Surrogate-model predictions

At the estimated HSE06 level, a cobalt atom at an interstitial site next to a silicon atom at an interstitial site in Si-I (remark: shallow levels aren't counted) shows a ε(+1/0) − E_V of 0.56 eV.

According to ML-predicted HSE06, interstitial Cu and F substituting for O side by side in monoclinic HfO2 (remark: shallow levels aren't counted) has a ε(+3/+2) referenced to the valence band edge of 2.07 eV.